Estimated by a model fitted to DFT

When Sc on Si's site next to interstitial Ni in 4H-SiC is calculated with surrogate HSE06, the binding energy (positive if they attract) (between neutral defects) is 1.7 eV. We ran ML-predicted HSE06 on Mg substituting for Al beside La replacing an Al atom in θ-Al2O3 and found that its equilibrium binding energy at the valence band's top is 0.39 eV. When a complex of Ge substituting for Si and a Mn interstitial in c-Si is calculated with estimated HSE06 (remark: shallow levels aren't counted), the transition level above valence band (+2/+1) is 0.34 eV. We ran surrogate HSE06 on Y_Sn–V_Sn pair in charge state -5 in rutile SnO2 and found that its migration barrier is 2.82 eV. When the Cl_O substitutional defect as a nearest neighbour of the B-on-Ga substitution in β-Ga2O3 is calculated with ML-estimated HSE06, the binding energy (positive if they attract) (B_Ga(+1) + Cl_O(+1) → B_Ga–Cl_O(+2)) is 0.39 eV. We ran ML-HSE06 on Al on In's site next to Sr on Ga's site in CuAu-type InGaAs2 (an ordered alloy) and found that its complex binding energy for total charge -1 is 0.16 eV. When the Al-on-Y substitution and Na on the Y sublattice on neighbouring sites in cubic Y2O3 is calculated with ML-estimated HSE06, the energy released by the reaction Al_Y(0) + Na_Y(-2) → Al_Y–Na_Y(-2) is 0.26 eV. We ran ML-predicted HSE06 on substitutional Ag on the Zn site with Lu occupying one Zn site as its nearest neighbour in wurtzite ZnO and found that its binding energy of the 0 complex is 0.55 eV. When Zn substituting for Ti beside Br in place of one O atom in anatase (TiO2) is calculated with ML-estimated HSE06, the fixed-charge binding energy for Br_O(+3) + Zn_Ti(+1) → Br_O–Zn_Ti(+4) is 1.02 eV. When the nearest-neighbour pair of one Cd atom in place of a host Zn atom and Re occupying one Zn site in InGaZnO4 [P2/m] (an ordered alloy) is calculated with ML-predicted HSE06, the pair binding energy for a Fermi level at the valence band's top is -0.23 eV. When a single Be atom replacing Sc as a nearest neighbour of Cr at an interstitial site in cubic Sc2O3 [Ia-3] is calculated with ML-HSE06, the association energy for Be_Sc(-1) + Cr_i(+2) → Be_Sc–Cr_i(+1) is 1.95 eV. We ran surrogate r2SCAN on Cl migration by the vacancy mechanism in Si2N2O [Cmc21] (orthorhombic, on N's site, paired with a vacancy of N, charge +3) and found that its energy barrier for diffusion (excluding formation) is 4.37 eV.